According to ML-r²SCAN, Ga3 Mo6 Ni4 Rh8 Sc1 in Amm2 has a Drude plasma frequency of 2.63 eV.

At the ML-r²SCAN level, Ir1 Mo2 Pd1 in Pmm2 shows a Drude plasma frequency of 5.84 eV.

According to ML-r²SCAN+U, Cs6Rb10Ni17O35 in Cc has an incompressibility of 33.3 GPa.

According to ML-r²SCAN, Cr13 Ga2 Pd9 Pt3 Sc6 in P-1 has a predicted band gap of 0.00 eV.

According to ML-HSE06, O4 Pu1 Sc1 in C2/c has a predicted band gap of 2.52 eV.

At the ML-r²SCAN level, the neutral V_Zn defect in Si2 Ti1 Zn3 in Fd-3m (Zn-rich) shows a defect formation enthalpy ΔHf of 0.18 eV.

At the ML-r²SCAN level, LaSe2F in P-1 shows a ΔHf of -2.49 eV atom⁻¹.

At the ML-HSE06 level, the (211) surface of Sr3S4 in Pbam (from the bulk band edges) shows a VBM depth below vacuum of 4.65 eV.

At the ML-r²SCAN level, C4 Sc8 Zn1 in C2/m shows a ΔHf of -0.52 eV atom⁻¹.

At the ML-r²SCAN+rVV10 level, bilayer TaOCl2 (remark: this method failed a lab check) shows a work of separation W_sep of 0.227 J/m².

According to an ML model of a dielectric-dependent hybrid with spin–orbit coupling, the interface of β-Al₀.₅In₀.₂₅Ga₁.₂₅O₃ with β-Al₁.₂₅In₀.₂₅Ga₀.₅O₃, coherently strained to (001)-oriented β-Ga₂O₃ (remark: this method failed a lab check) has a VBO (β-Al₀.₅In₀.₂₅Ga₁.₂₅O₃ relative to β-Al₁.₂₅In₀.₂₅Ga₀.₅O₃) of 0.29 eV.

According to ML-HSE06, non-crystalline Si–Al–Y–O–N (23.5 at.% Si, 8.3 at.% Al, 4.3 at.% Y, 60.1 at.% O and 3.8 at.% N) (remark: a learned potential made the glass) has a predicted band gap Eg including band-tail states of 5.21 eV.

At the ML-r²SCAN+rVV10 level, 2L-LuBr(OH)₂ (remark: this method failed a lab check) shows a work of separation W_sep of 0.747 J/m².

According to ML-r²SCAN, the neutral V_Sn defect in Rh27 Sn27 Zr26 in F-43m (Sn-rich) has a defect formation enthalpy ΔHf of 3.48 eV.

At the ML-r²SCAN with HSE06's shift level, non-crystalline Sr–B–P–O (20.4 at.% Sr, 18.3 at.% B, 3.8 at.% P and 57.4 at.% O) (remark: a learned potential made the glass; this method failed a lab check) shows a predicted Tauc gap of 6.14 eV.

According to ML-r²SCAN+rVV10, a neutral Zn vacancy in C15H12N6O3Zn in P-1 (Zn-rich) has a defect formation enthalpy ΔHf of 4.97 eV.

According to ML-r²SCAN, NbH2 on BP(110) has an interfacial energy per unit area (γ_int) of 1.35 J/m².

According to ML-r²SCAN+rVV10, P-43m Cu3TaTe4(110) on R3m MoS2(0001) (remark: this method failed a lab check) has a W_sep of 0.34 J/m².

According to ML-RPBE, C3 Tb2 W2(001) surface in C2/m has a ΔE_CO* (RPBE) of -1.94 eV.

According to ML-r²SCAN, K1 Ni7 O16(-111) surface in P1 has a surface energy of 0.59 J/m².

At the ML-r²SCAN level, non-crystalline GeAsSbTe (atomic ratio Ge:As:Sb:Te = 23:22:25:30) (remark: a learned potential made the glass) shows a static dielectric constant ε0 of 31.3.

According to ML-r²SCAN, Hf2 Na6 P14 Sr11 in P2₁/m has a mean κ_lat at 300 K with no phonon–isotope scattering (r2SCAN phonon BTE) of 1.38 W m⁻¹ K⁻¹.

At the ML-r²SCAN with HSE06 band edges level, Pd2Si on c-BN(001) (remark: this method failed a lab check) shows a φBn of 3.27 eV.

According to ML-r²SCAN+rVV10, non-crystalline Al–Ba–O–N (30.8 at.% Al, 16.6 at.% Ba, 32.7 at.% O and 20 at.% N) (remark: a learned potential made the glass) has a modulus of elasticity in tension of 88 GPa.

At the ML-r²SCAN with HSE06 band edges level, the MoSi₂/AlGaN₂(10-10) metal-semiconductor junction (remark: this method failed a lab check) shows a φBn of 1.45 eV.

According to ML-r²SCAN, Hf1 Mg2 in P6₃/mmc has a room-temperature resistivity of 46.1 micro-ohm cm.

According to ML-r²SCAN+rVV10, Al(100) (Fm-3m)/RhSi(100) (P2₁3) (remark: this method failed a lab check) has a W_sep of 2.48 J/m².

At the ML-r²SCAN level, the Mo₃Si/AlGaN₂(0001) metal-semiconductor junction shows an interfacial energy per unit area (γ_int) of 1.84 J/m².

At the ML-HSE06 level, Br3 Ge2 Te1 in P2₁/c shows a predicted band gap of 2.08 eV.

At the ML-r²SCAN level, amorphous SiO2/HfO2 with an oxide layer of 75% In and 25% Li (remark: a learned potential made the glass; this method failed a lab check; the HfO2 is largely crystalline) shows a shift in threshold voltage of -0.423 V.

According to ML-r²SCAN with HSE06 band edges, the Pd₂Ga/SiGe(100) metal-semiconductor junction (remark: this method failed a lab check) has a φBn of 0.75 eV.

At the ML-G0W0 with spin-orbit coupling level, As3 Ga5 Se3 in Pmm2 shows a predicted band gap of 1.48 eV.